compound, symmetry, theory, birefringence
C7H6N2S, P21/m, ML-r²SCAN, 0.415